{"formula": "monoclinic CsCdAsO4", "sg": "P21/m", "xc": "ML-r2SCAN", "G [GPa]": 13}
{"formula": "β-Ga1.25Al0.75O3/β-Al0.25In0.5Ga1.25O3 interface on a (−201) β-AlGaO3 substrate", "xc": "an ML model of a dielectric-dependent hybrid + spin-orbit coupling", "remark": "this method failed a lab check", "valence-band offset (β-Al0.75Ga1.25O3 minus β-Al0.25In0.5Ga1.25O3) [eV]": -0.6}
{"formula": "Mn3Ga(001) [I4/mmm] deposited on V3B2(110) [P4/mbm]", "xc": "ML-r2SCAN+rVV10", "remark": "this method failed a lab check", "ideal work of separation [J/m2]": 4.8}
{"formula": "rhombohedral CaZr4(NO4)6(02-21) surface", "sg": "R-3", "case": "from the bulk band edges", "xc": "ML-r2SCAN", "valence band maximum below the vacuum level [eV]": 8.1}
{"formula": "rhombohedral AlSiO2", "sg": "R-3m", "xc": "ML-HSE06", "estimated band gap [eV]": 0.0}
{"formula": "Nb(110)–1L SnSe interface", "xc": "ML-r2SCAN+rVV10", "unrelaxed work of adhesion [J/m2]": 4.1}
{"formula": "monoclinic Zn2BeTe3(010) surface", "sg": "Cc", "case": "from the bulk band edges", "xc": "ML-HSE06", "valence band maximum below the vacuum level [eV]": 5.6}
{"formula": "TiS2(0001) [P-3m1] with a ZrW2(111) [Fd-3m] overlayer", "xc": "ML-r2SCAN+rVV10 with HSE06 band edges", "remark": "this method failed a lab check", "Schottky barrier Φ_n [eV]": 0.2}
{"formula": "tetragonal Zn2GeSe4", "sg": "I-4", "case": "yttrium-on-zinc substitution", "xc": "ML-r2SCAN+rVV10 with HSE06 band edges", "remark": "further charges may be stable", "(+1/0) CTL above the VBM [eV]": 1.8}
{"formula": "rhombohedral Zn2Al2O5", "sg": "R3m", "xc": "ML-HSE06", "estimated band gap [eV]": 4.0}
{"formula": "tetragonal NbTiN(111) surface", "sg": "P4/nmm", "xc": "an ML model of the study of adsorption in HSE06+D4 (starting from r2SCAN's structures)", "HSE06-D4 E_ad of H [eV]": -1.3}
{"formula": "monoclinic SrCa2NiS4O16", "sg": "Cm", "xc": "ML-r2SCAN+U", "estimated band gap [eV]": 4.2}
{"formula": "rhombohedral Ca4Zn3Al(0001) surface", "sg": "R-3m", "xc": "ML-r2SCAN", "E_vac − E_F [eV]": 2.9}
{"formula": "monoclinic H14C13O2", "sg": "P21", "xc": "ML-r2SCAN+rVV10", "m_e* [m0]": 7}
{"formula": "In0.0625Al0.9375As0.4375Sb0.5625/AlAs on GaAs(001)", "xc": "ML-HSE06 + spin-orbit coupling", "remark": "this method failed a lab check", "valence-band offset (In0.0625Al0.9375As0.4375Sb0.5625 minus AlAs) [eV]": 1.0}
{"formula": "TaNi3 on AlSb(001)", "xc": "ML-r2SCAN", "interface energy [J/m2]": 0.8}
{"formula": "a-Se-Ga-As (34 at.% Ga and 17 at.% As, balance Se)", "xc": "ML-r2SCAN+D3", "remark": "a learned potential made the glass", "estimated energy gap excluding band tails [eV]": 1.9}
{"formula": "trigonal ReB4(01-11) surface", "sg": "P-3m1", "xc": "ML-r2SCAN+rVV10", "E_vac − E_F [eV]": 5.2}
{"formula": "orthorhombic MnAu3Sn4", "sg": "Imma", "xc": "ML-r2SCAN", "formation energy per atom [eV/atom]": -0.1}
{"formula": "orthorhombic Mo7TeCl48", "sg": "Immm", "xc": "ML-HSE06+D3", "formation energy per atom [eV/atom]": -0.9}
{"formula": "cubic Hf4ReMo3(211) surface", "sg": "Im-3m", "xc": "ML-r2SCAN", "specific surface energy [J/m2]": 2.5}
{"formula": "monoclinic Mg3Pd2Ga7(100) surface", "sg": "C2/c", "xc": "ML-r2SCAN", "r2SCAN-calculated hydrogen adsorption energy ΔE_H [eV]": 0.0}
{"formula": "4H-SiC channel with a Ti0.8Sr0.2O1.8 dielectric", "xc": "ML-r2SCAN with hybrid band edges", "remark": "a learned potential made the glass; this method failed a lab check", "conduction band discontinuity (Ti0.8Sr0.2O1.8 relative to 4H-SiC) [eV]": -0.3}
{"formula": "a-BSiAlON (24.5 at.% B, 12.1 at.% Si, 5 at.% Al, 38.6 at.% O and 19.9 at.% N)", "xc": "ML-r2SCAN+rVV10", "remark": "a learned potential made the glass", "formation energy E_f [eV/atom]": -2.1}
{"formula": "monoclinic SnGe(10-1) surface", "sg": "P21/m", "xc": "ML-r2SCAN", "E_vac − E_F [eV]": 4.5}
{"formula": "a-SiMgAlTiON (15.7 at.% Si, 14.9 at.% Mg, 7 at.% Al, 3.7 at.% Ti, 46.9 at.% O and 11.7 at.% N)", "xc": "ML-HSE06", "remark": "a learned potential made the glass", "estimated band gap E_g including band-tail states [eV]": 3.8}
{"formula": "tetragonal YAl3Sb4(102) surface", "sg": "I-42m", "xc": "ML-RPBE", "DFT (RPBE) adsorption energy for H* [eV]": 0.3}
{"formula": "trigonal Ba3N2(0001) surface", "sg": "P-3m1", "xc": "ML-r2SCAN+D4", "E_vac − E_F [eV]": 2.5}
{"formula": "CuInSe2(101) [I-42d] on an YF3(101) [Pnma] substrate", "xc": "ML-r2SCAN+rVV10 with HSE06 band edges", "valence-band offset (CuInSe2 minus YF3) [eV]": 5.8}
{"formula": "monoclinic Ta2Cr2C3", "sg": "C2/m", "case": "Cr_Ta + Ta_Cr antisite pair, charge: 0", "xc": "ML-r2SCAN", "swap energy ΔE_swap for two nearby atoms [eV]": 1.4}
{"formula": "cubic K2MgPuO6", "sg": "Fm-3m", "xc": "ML-r2SCAN", "hole eff. mass [m0]": 6}
{"formula": "TaW on amorphous Al2O3", "xc": "ML-r2SCAN", "remark": "a learned potential made the glass", "unrelaxed W_sep [J/m2]": 2.9}